Estimated by a model fitted to DFT

Task: estimate the ML-estimated hybrid DFT (HSE06) result for the hafnium–vacancy complex (Hf_O–v_Hf) in m-HfO2 (remark: shallow levels aren't counted).
Answer: (+4/+2) level relative to the valence band maximum 2.14 eV

Q: What does ML-estimated hybrid DFT (HSE06) give for the calcium–nitrogen complex (Ca_Al–N_i) in alpha-Al2O3 (remark: shallow levels aren't counted)?
A: The (+1/0) level relative to the valence band maximum is 1.95 eV.